Y2Pt3Ga5 (Ibam); ML-r2SCAN; solar absorptance α<sub>s</sub> (opaque) 44.3 %
strontium zinc germanide Sr<sub>3</sub>Zn<sub>3</sub>Ge<sub>2</sub> (No. 63); ML-r2SCAN; solar absorptance α<sub>s</sub> (opaque) 51.1 %